AgPdTe<sub>3</sub> (silver palladium telluride) (P-1), (-111) facet / ML-RPBE / DFT (RPBE) adsorption energy for H*: 0.30 eV
intermetallic FeCo<sub>2</sub>Cu<sub>2</sub> (115) surface (P-4m2) / an ML model of the study of adsorption in HSE06 (starting from r2SCAN's structures) / DFT-HSE06 adsorption energy of atomic oxygen: -0.18 eV
intermetallic TiCo (110) surface (Pm-3m) / ML-DFT-r2SCAN / r2SCAN-calculated hydrogen adsorption energy ΔE_H: -0.94 eV
RaRu<sub>2</sub>O<sub>6</sub> (radium ruthenium oxide) (P-31m), (10-11) facet / ML-DFT-r2SCAN / r2SCAN-calculated hydrogen adsorption energy ΔE_H: -0.85 eV
Ni5Al3 (Cmmm), (221) surface / ML-DFT-r2SCAN / r2SCAN-calculated hydrogen adsorption energy ΔE_H: -0.85 eV
CrRu<sub>9</sub>Si<sub>2</sub> (chromium ruthenium silicide) (P4/mmm), (001) facet / ML-DFT-r2SCAN / DFT-r2SCAN H<sub>2</sub>O adsorption energy: -0.51 eV
HfPd<sub>6</sub>Te (hafnium palladium telluride) (P4/mmm), (100) facet / ML-RPBE / DFT-RPBE OH adsorption energy: -0.51 eV
intermetallic Ba<sub>2</sub>CdTl (110) surface (Fm-3m) / an ML model of the study of adsorption in HSE06+D4 (starting from r2SCAN's structures) / ΔE<sub>ads</sub>(H<sub>2</sub>O) at the HSE06-D4 level: -0.70 eV
intermetallic LaAl (110) surface (Pm-3m) / an ML model of the study of adsorption in HSE06 (starting from r2SCAN's structures) / COOH adsorption energy (HSE06): -2.08 eV
MnBi (P63/mmc), (10-12) surface / ML-RPBE / DFT (RPBE) adsorption energy for N*: 0.87 eV
intermetallic RuCu<sub>3</sub>Ba<sub>4</sub> (104) surface (P4/mmm) / ML-DFT-r2SCAN / DFT-r2SCAN H<sub>2</sub>O adsorption energy: -0.69 eV
intermetallic Th<sub>2</sub>Zn (211) surface (I4/mcm) / ML-RPBE / DFT (RPBE) adsorption energy for O*: -2.81 eV